## ErBi on CdSe(0001)
ML-r2SCAN meta-GGA results
interface energy: -1.2 J/m²

## gallium tantalum nitride (GaTa3N6) [C2], for T = 300 K
ML-r2SCAN meta-GGA results
isotopically pure lattice thermal conductivity: 8 W/(m K)

## Zn2SiO4 [Pbca], Fe on Zn's site
an ML model of the study of a defect (r²SCAN, against HSE06's band edges, with one trapped carrier's self-interaction removed) results
remark: further charges may be stable
defect's formation energy in mid-gap, under the growth that favours it: -0.1 eV

## Cl6 F6 Fe1 Mg2 Ni1 Sn2 [P-1]
ML-PBEsol+U results
remark: without LO-TO splitting
highest zone-center phonon: 460 cm-1